Approximate values from a learned model for possibly hypothetical materials.

ML-r2SCAN+rVV10 with HSE06 band edges run on NaErS2(0001)/InSb(111)A heterojunction (remark: 4f levels left out) finished: valence-band offset (NaErS2 minus InSb) = -1.46 eV
ML-r2SCAN+rVV10 with HSE06 band edges run on ZnF2(101)/Ca2SnO4(010) heterojunction finished: valence-band offset (ZnF2 minus Ca2SnO4) = -1.41 eV